Estimates, from a fitted model

For each compound: ML-estimated band gap [electron volts]; ML-estimated static dielectric constant; ML-estimated Debye temperature [kelvins]; ML-estimated modulus of compression [GPa]; ML-estimated thermal conductivity k [W/m·K]
SiCd2Br8: 4.03 6.7 130 15.0 0.481
Al0.85Ga0.15Sb0.46As0.54: 1.53 11.8 326 66 9.3
GaAs0.76Bi0.24: 0.48 16.1 283 70 6.8
InRuS: 0.63 26.2 299 109 3.99
CuSbBiS2.2Te0.8: 0.64 47.6 205 42.3 0.61
Fe0.9Ru0.1Si2: 0.71 36.9 717 174 12.8
Ge0.05Pb0.95S: 0.55 210 189 51 1.51
Ag(NLi3)2NLi2: 1.98 10.6 549 53 4.63
H4SnC1.95Mo0.05O6: 3.71 7.3 272 15.9 1.70
monoclinic Tl2Se0.99Te0.01I6 (#14): 1.24 14.4 104 16.1 0.410
NaB3P2Se10: 2.52 8.3 187 20.0 1.59
Cs2Hf0.2Zr0.8F6: 8.74 7.0 196 20.7 1.14
RbGaSe2: 2.71 8.3 174 23.8 1.47
BaZn1.04Mn0.96Sb2: 0.36 21.6 204 40.6 1.26
Ba5CdGa6O0.45Se14.55: 2.57 10.7 197 36.7 0.65
Mg0.8Cd0.2S: 4.01 7.1 318 59 4.73